Learned estimates of DFT results for known or invented materials:

KTa₀.₅Nb₀.₅O₃–Ba₀.₅Sr₀.₅TiO₃ heterointerface on a (001) CaZr₀.₅Sn₀.₅O₃ substrate | an ML model of a dielectric-dependent hybrid+SOC (remark: this method failed a lab check) | valence-band edge of the first layer above that of the second layer: -0.30 eV
amorphous Si66B22Al9Sr3 oxynitride with 16% N | ML-r2SCAN+rVV10 (remark: a learned potential made the glass) | formation energy E_f: -2.56 eV atom⁻¹
Zr₂V₃Zn₂Ir₈Rh₅ (space group Pm) | ML-r2SCAN | bulk modulus B_0: 269 GPa
KAl₂GeAs (space group Pnma) | ML-r2SCAN+rVV10 | isotope-pure κ_ph at T = 300 K, averaged over directions (BTE, r2SCAN): 5.9 W/m-K
Cd₈Zn₃RhSe₁₂ (space group P1) | ML-r2SCAN+rVV10 | bulk modulus B_0: 57 GPa
Hg₃OCl₂ (space group P1̄) | ML-r2SCAN+rVV10 | modulus of elasticity in shear: 9.9 GPa
non-crystalline GeSbTe (atomic ratio Ge:Sb:Te = 29:25:46) | ML-r2SCAN+rVV10 (remark: a learned potential made the glass) | Young's modulus: 27.0 GPa
monolayer ZrS2 on Zr(0001) | ML-r2SCAN+rVV10 with HSE06 band edges (remark: this method failed a lab check) | Schottky barrier to the conduction band: 0.56 eV
a-Al₀.₆Zr₀.₄O₁.₂₄N₀.₃₁/4H-SiC interface | ML-r2SCAN with hybrid band edges (remark: a learned potential made the glass; this method failed a lab check) | electron injection barrier: 0.42 eV
K(110) on LiAlO2(100) (γ-LiAlO2 structure) | ML-r2SCAN+rVV10 with HSE06 band edges | Schottky barrier to the conduction band: 0.70 eV
La₆Mg₂Zn (space group Immm) | ML-r2SCAN | bare plasma frequency ω_pl: 1.78 eV
β-Al₁.₂₅In₀.₂₅Ga₀.₅O₃–β-Al₁.₅In₀.₂₅Ga₀.₂₅O₃ heterointerface on a (001) β-Ga₂O₃ substrate | an ML model of a dielectric-dependent hybrid+SOC (remark: this method failed a lab check) | valence-band edge of the first layer above that of the second layer: 0.08 eV